a-Cu-Co-P-Hf (15 at.% Co, 8 at.% P and 2 at.% Hf, balance Cu) / ML-r2SCAN (remark: a learned potential made the glass) / gravimetric density: 8.8 g/cm³
Ir [Fm$\bar{3}$m, cubic], isolated Zr impurity / ML-r2SCAN / solution energy relative to the elemental solute: -2.3 eV
monolayer SnSe2 on PtTe / ML-r2SCAN+rVV10 with HSE06 band edges (remark: this method failed a lab check) / electron Schottky barrier: 0.2 eV
junction between BaSnO$_3$ and KTa$_{0.75}$Sb$_{0.25}$O$_3$ on a (001) Ca$_{0.5}$Pb$_{0.5}$TiO$_3$ substrate / an ML model of a dielectric-dependent hybrid with spin–orbit coupling (remark: this method failed a lab check) / E$_v$(BaSnO$_3$) - E$_v$(KTa$_{0.75}$Sb$_{0.25}$O$_3$): 0.0 eV
CuGaS$_2$ (101)/Mg$_2$GeO$_4$ (110) heterointerface / ML-r2SCAN+rVV10 with HSE06 band edges / E$_v$(CuGaS$_2$) - E$_v$(Mg$_2$GeO$_4$): 2.9 eV
Cu$_2$GeSiTe$_4$ [Fmm2, orthorhombic] / ML-GW (G₀W₀@HSE06) / estimated band gap: 0.5 eV
Rb$_3$SiH$_7$ [P4/mbm, tetragonal], (221) face / ML-r2SCAN / valence band maximum below the vacuum level: 3.9 eV
CaCl$_2$ (010)/tetragonal BaTiO$_3$ (100) heterointerface / ML-r2SCAN+rVV10 with HSE06 band edges / E$_v$(CaCl$_2$) - E$_v$(BaTiO$_3$): 0.1 eV
CsNa$_2$CoGe$_2$Si$_2$ [Cmcm, orthorhombic], (110) face / ML-r2SCAN / valence band maximum below the vacuum level: 2.3 eV
junction between BaSn$_{0.5}$Ti$_{0.5}$O$_3$ and SrHf$_{0.25}$Sn$_{0.75}$O$_3$ on a (001) YInO$_3$ substrate / an ML model of a dielectric-dependent hybrid with spin–orbit coupling (remark: this method failed a lab check) / E$_v$(BaSn$_{0.5}$Ti$_{0.5}$O$_3$) - E$_v$(SrHf$_{0.25}$Sn$_{0.75}$O$_3$): 0.4 eV
CuAl$_2$ [I4/mcm, tetragonal], Al vacancy diffusion, path: the easiest / ML-r2SCAN on a learned potential's paths / activation barrier for hopping: 0.6 eV
amorphous Hf65Co20La15 oxide / ML-r2SCAN with HSE06's shift (remark: a learned potential made the glass; this method failed a lab check) / estimated Tauc gap: 4.5 eV
R-3m Sb2Te3(0001) on Pm-3m LaAlO3(110) / ML-r2SCAN+rVV10 with HSE06 band edges / E$_v$(Sb$_2$Te$_3$) - E$_v$(LaAlO$_3$): 2.5 eV
Nb4AlSiC2 [P-6m2] / ML-r2SCAN / ΔH$_f$: -0.6 eV per atom
K$_2$MgGeTe$_4$ [I$\bar{4}$2m, tetragonal] / ML-HSE06 / estimated band gap: 1.3 eV
Os7SiO16 [Immm], neutral O vacancy, O-rich / ML-r2SCAN / formation energy E$_f$: 3.8 eV